Estimates for ideal, clean interfaces

| Formula | Theory | Remark | Result |
|---|---|---|---|
| R-3m Ti5Al2C3 (0001) on top of P3_121 IrGe4 (0001) | surrogate r²SCAN+rVV10 | - | separation work 4.14 J m⁻² |
| Pb-terminated PbTiO3 (100) (tetragonal perovskite type) with an Y (0001) overlayer | surrogate r²SCAN+rVV10 | this method failed a lab check: a work of adhesion's change between two substrates | ideal work of separation (W_sep) 1.86 J m⁻² |
| Pm-3m VIr3 (111) on top of Fm-3m LaH2 (111) | surrogate r²SCAN+rVV10 | - | separation work 2.91 J m⁻² |
| I4/mmm Ba2PbO4(112) on I41/amd ThSiO4(100) | surrogate r²SCAN+rVV10 | - | separation work 1.69 J m⁻² |
| P6/mmm MgB2 (10-10) on top of P6_3/mcm Y5Si3 (10-10) | surrogate r²SCAN+rVV10 | - | separation work 4.19 J m⁻² |
| Fm-3m CdF2 (110) on top of P6_3/mmc Na3Sb (10-10) | surrogate r²SCAN+rVV10 | - | separation work 1.25 J m⁻² |
| Sr-terminated SrSnO3 (010) (orthorhombic perovskite type) with a Cu (111) overlayer | surrogate r²SCAN+rVV10 | this method failed a lab check: a work of adhesion's change between two substrates | ideal work of separation (W_sep) 1.07 J m⁻² |
| I4/mcm W5Si3 (110) on top of I4/mcm Ir3Si (101) | surrogate r²SCAN+rVV10 | - | separation work 4.99 J m⁻² |
| P6/mmm VB2 (10-12) on top of P-62m Pt2Ge (10-11) | surrogate r²SCAN+rVV10 | - | separation work 3.86 J m⁻² |
| R-3m CuGaO2 (01-12) on top of P2_1/c SrBiO3 (010) | surrogate r²SCAN+rVV10 | - | separation work 1.52 J m⁻² |
| P-6m2 WC (10-10) on top of P-6m2 WN (10-10) | surrogate r²SCAN+rVV10 | - | separation work 3.54 J m⁻² |
| WO2 (111) (tugarinovite type) with a Co (0001) overlayer | surrogate r²SCAN+rVV10 | this method has passed no lab check, and failed one on pairs that react | ideal work of separation (W_sep) 2.17 J m⁻² |
| Pnma PdSi (101) on top of P2_13 RhSi (100) | surrogate r²SCAN+rVV10 | - | separation work 2.34 J m⁻² |
| Fm-3m NdTe (100) on top of P4mm BaTiO3 (100) | surrogate r²SCAN+rVV10 | this method failed a lab check: work of separation | separation work 1.38 J m⁻² |
| P-31c Ti6O (10-10) on top of Pna2_1 ZnGeN2 (100) | surrogate r²SCAN+rVV10 | this method failed a lab check: work of separation | separation work 3.82 J m⁻² |
| MoO2 (−101) (tugarinovite type) with a Ba (110) overlayer | surrogate r²SCAN+rVV10 | this method has passed no lab check, and failed one on pairs that react | ideal work of separation (W_sep) 2.21 J m⁻² |
| P63/mcm Hf5Al3N(10-10) on I41/a BaMoO4(001) | surrogate r²SCAN+rVV10 | this method failed a lab check: work of separation | separation work 1.01 J m⁻² |
| P6/mmm BaAg5 (10-10) on top of Pbcn V2C (111) | surrogate r²SCAN+rVV10 | - | separation work 2.36 J m⁻² |
| P63/mmc Hf2S(0001) on P63/mmc Cr2AlC(0001) | surrogate r²SCAN+rVV10 | - | separation work 4.75 J m⁻² |
| P4/mmm TiAl(001) on Fm-3m NiSi2(110) | surrogate r²SCAN+rVV10 | - | separation work 4.07 J m⁻² |
| P2_1/m MoTe2 (001) on top of P6_3/mmc LaSeF (10-12) | surrogate r²SCAN+rVV10 | this method failed a lab check: work of separation | separation work 0.44 J m⁻² |
| Pm-3m ErMg (110) on top of Pca2_1 HfO2 (100) | surrogate r²SCAN+rVV10 | this method failed a lab check: work of separation | separation work 2.01 J m⁻² |
| P4_2/n Zr3Si (110) on top of C2/c Pd5B2 (100) | surrogate r²SCAN+rVV10 | - | separation work 4.16 J m⁻² |
| P2_13 PdGa (100) on top of Pbcn MgNb2O6 (010) | surrogate r²SCAN+rVV10 | this method failed a lab check: work of separation | separation work 1.08 J m⁻² |
| Pnma PtGe(101) on C2/m Y2Si2O7(010) | surrogate r²SCAN+rVV10 | this method failed a lab check: work of separation | separation work 1.15 J m⁻² |
| Fm-3m Pd (111) on top of Pnma SnS (100) | surrogate r²SCAN+rVV10 | this method failed a lab check: work of separation | separation work 1.78 J m⁻² |
| Pm-3m ErMg(110) on Fd-3m LuRh2(110) | surrogate r²SCAN+rVV10 | - | separation work 3.65 J m⁻² |
| NiSi (210) (MnP type) with a Cd (0001) overlayer | surrogate r²SCAN+rVV10 | this method has passed no lab check, and failed one on pairs that react | ideal work of separation (W_sep) 1.83 J m⁻² |
| I4/mcm CoSn2 (110) on top of Pm-3m PdCu3 (111) | surrogate r²SCAN+rVV10 | - | separation work 2.42 J m⁻² |
| R-3 La4Ti3O12 (10-14) on top of Pc Ag2ZnSiO4 (010) | surrogate r²SCAN+rVV10 | - | separation work 1.28 J m⁻² |
| P6_3mc GaN (10-10) on top of Pna2_1 ZnSiN2 (100) | surrogate r²SCAN+rVV10 | - | separation work 4.28 J m⁻² |
| P21/m TaSe3(001) on Fm-3m Fe3Al(111) | surrogate r²SCAN+rVV10 | - | separation work 1.99 J m⁻² |